Estimated by a model fitted to DFT

R-3m RbLuS2(10-14) on F-43m ZnSe(110); ML-estimated r2SCAN+rVV10; W_sep 0.58 J m-2
Cu(110) (Fm-3m)/Sr2SnS4(100) (Ama2) junction; ML-estimated r2SCAN+rVV10 (remark: this method failed a lab check: work of separation); W_sep 1.02 J m-2
Ti(10-10) (P63/mmc)/Pt2Ge(10-11) (P-62m) junction; ML-estimated r2SCAN+rVV10; W_sep 5 J m-2
NbRh3(111) (Pm-3m)/Y3Ge4(001) (Cmcm) junction; ML-estimated r2SCAN+rVV10; W_sep 3.2 J m-2